Values estimated by a neural network for materials that may not exist (not calculations).

PbGeO<sub>3</sub>/CaTiO<sub>3</sub> interface on a (001) NaNbO<sub>3</sub> substrate; an ML model of a dielectric-dependent hybrid + SOC (remark: this method failed a lab check); barrier height for holes going from the first layer to the second layer 0.76 eV
KSb<sub>0.5</sub>Ta<sub>0.5</sub>O<sub>3</sub>/BaTi<sub>0.5</sub>Zr<sub>0.5</sub>O<sub>3</sub> interface on a (001) Ca<sub>0.5</sub>Pb<sub>0.5</sub>Zr<sub>0.5</sub>Ge<sub>0.5</sub>O<sub>3</sub> substrate; an ML model of a dielectric-dependent hybrid + SOC (remark: this method failed a lab check); barrier height for holes going from the first layer to the second layer -0.46 eV
β-Al<sub>0.5</sub>In<sub>0.25</sub>Ga<sub>1.25</sub>O<sub>3</sub>/β-AlGaO<sub>3</sub> interface on a (010) β-Al<sub>0.75</sub>In<sub>0.25</sub>GaO<sub>3</sub> substrate; an ML model of a dielectric-dependent hybrid + SOC (remark: this method failed a lab check); barrier height for holes going from the first layer to the second layer 0.11 eV
SrHfO<sub>3</sub>/NaSbO<sub>3</sub> interface on a (001) LaGaO<sub>3</sub> substrate; an ML model of a dielectric-dependent hybrid + SOC (remark: this method failed a lab check); barrier height for holes going from the first layer to the second layer 0.50 eV
AgSbO<sub>3</sub>/LaLu<sub>0.5</sub>Al<sub>0.5</sub>O<sub>3</sub> interface on a (001) LaAl<sub>0.5</sub>Ga<sub>0.5</sub>O<sub>3</sub> substrate; an ML model of a dielectric-dependent hybrid + SOC (remark: this method failed a lab check); barrier height for holes going from the first layer to the second layer 0.34 eV
LaGaO<sub>3</sub>/NaTaO<sub>3</sub> interface on a (001) Sr<sub>0.5</sub>Ca<sub>0.5</sub>TiO<sub>3</sub> substrate; an ML model of a dielectric-dependent hybrid + SOC (remark: this method failed a lab check); barrier height for holes going from the first layer to the second layer 0.29 eV
InScO3/K0.5Ag0.5NbO3 on BaTiO3(001); an ML model of a dielectric-dependent hybrid + SOC (remark: this method failed a lab check); barrier height for holes going from the first layer to the second layer -0.37 eV
β-Al0.5In0.25Ga1.25O3/β-AlIn0.5Ga0.5O3 on β-Al0.25In0.25Ga1.5O3(001); an ML model of a dielectric-dependent hybrid + SOC (remark: this method failed a lab check); barrier height for holes going from the first layer to the second layer 0.08 eV
AgTaO<sub>3</sub>/BaGe<sub>0.75</sub>Sn<sub>0.25</sub>O<sub>3</sub> interface on a (001) CaTiO<sub>3</sub> substrate; an ML model of a dielectric-dependent hybrid + SOC (remark: this method failed a lab check); barrier height for holes going from the first layer to the second layer 0.68 eV
KTaO<sub>3</sub>/K<sub>0.5</sub>Ag<sub>0.5</sub>Ta<sub>0.75</sub>Sb<sub>0.25</sub>O<sub>3</sub> interface on a (001) SrHfO<sub>3</sub> substrate; an ML model of a dielectric-dependent hybrid + SOC (remark: this method failed a lab check); barrier height for holes going from the first layer to the second layer 0.02 eV
BiScO3/BiAl0.5Lu0.5O3 on BaZr0.5Sn0.5O3(001); an ML model of a dielectric-dependent hybrid + SOC (remark: this method failed a lab check); barrier height for holes going from the first layer to the second layer 0.07 eV
LaAl0.75Sc0.25O3/SrSnO3 on AgNbO3(001); an ML model of a dielectric-dependent hybrid + SOC (remark: this method failed a lab check); barrier height for holes going from the first layer to the second layer 0.76 eV
KNbO<sub>3</sub>/PbTi<sub>0.25</sub>Hf<sub>0.75</sub>O<sub>3</sub> interface on a (001) PbHfO<sub>3</sub> substrate; an ML model of a dielectric-dependent hybrid + SOC (remark: this method failed a lab check); barrier height for holes going from the first layer to the second layer -0.49 eV
SrHfO<sub>3</sub>/KSbO<sub>3</sub> interface on a (001) La<sub>0.5</sub>Y<sub>0.5</sub>Al<sub>0.25</sub>Lu<sub>0.75</sub>O<sub>3</sub> substrate; an ML model of a dielectric-dependent hybrid + SOC (remark: this method failed a lab check); barrier height for holes going from the first layer to the second layer -0.08 eV
Pb<sub>0.5</sub>Ba<sub>0.5</sub>HfO<sub>3</sub>/K<sub>0.5</sub>Ag<sub>0.5</sub>Ta<sub>0.25</sub>Nb<sub>0.75</sub>O<sub>3</sub> interface on a (001) KTaO<sub>3</sub> substrate; an ML model of a dielectric-dependent hybrid + SOC (remark: this method failed a lab check); barrier height for holes going from the first layer to the second layer 0.34 eV
β-AlGa<sub>0.5</sub>In<sub>0.5</sub>O<sub>3</sub>/β-Ga<sub>1.5</sub>Al<sub>0.5</sub>O<sub>3</sub> interface on a (010) β-Ga<sub>2</sub>O<sub>3</sub> substrate; an ML model of a dielectric-dependent hybrid + SOC (remark: this method failed a lab check); barrier height for holes going from the first layer to the second layer -0.12 eV
NaTaO<sub>3</sub>/CaSnO<sub>3</sub> interface on a (001) PbTiO<sub>3</sub> substrate; an ML model of a dielectric-dependent hybrid + SOC (remark: this method failed a lab check); barrier height for holes going from the first layer to the second layer 0.49 eV
KNbO<sub>3</sub>/SrHfO<sub>3</sub> interface on a (001) SrTiO<sub>3</sub> substrate; an ML model of a dielectric-dependent hybrid + SOC (remark: this method failed a lab check); barrier height for holes going from the first layer to the second layer 0.28 eV
Na<sub>0.5</sub>K<sub>0.5</sub>NbO<sub>3</sub>/BaSnO<sub>3</sub> interface on a (001) KTaO<sub>3</sub> substrate; an ML model of a dielectric-dependent hybrid + SOC (remark: this method failed a lab check); barrier height for holes going from the first layer to the second layer 0.58 eV
BaSnO<sub>3</sub>/KTaO<sub>3</sub> interface on a (001) YScO<sub>3</sub> substrate; an ML model of a dielectric-dependent hybrid + SOC (remark: this method failed a lab check); barrier height for holes going from the first layer to the second layer -0.31 eV
K<sub>0.5</sub>Ag<sub>0.5</sub>Ta<sub>0.5</sub>Nb<sub>0.5</sub>O<sub>3</sub>/Ag<sub>0.5</sub>K<sub>0.5</sub>NbO<sub>3</sub> interface on a (001) SrTiO<sub>3</sub> substrate; an ML model of a dielectric-dependent hybrid + SOC (remark: this method failed a lab check); barrier height for holes going from the first layer to the second layer -0.13 eV
β-Al0.75Ga1.25O3/β-Al0.25In0.25Ga1.5O3 on β-Al0.25Ga1.75O3(−201); an ML model of a dielectric-dependent hybrid + SOC (remark: this method failed a lab check); barrier height for holes going from the first layer to the second layer -0.24 eV
KNbO<sub>3</sub>/Sr<sub>0.5</sub>Ca<sub>0.5</sub>Zr<sub>0.75</sub>Ti<sub>0.25</sub>O<sub>3</sub> interface on a (001) PbSnO<sub>3</sub> substrate; an ML model of a dielectric-dependent hybrid + SOC (remark: this method failed a lab check); barrier height for holes going from the first layer to the second layer 0.56 eV
KTaO<sub>3</sub>/NaSbO<sub>3</sub> interface on a (001) KNbO<sub>3</sub> substrate; an ML model of a dielectric-dependent hybrid + SOC (remark: this method failed a lab check); barrier height for holes going from the first layer to the second layer 0.34 eV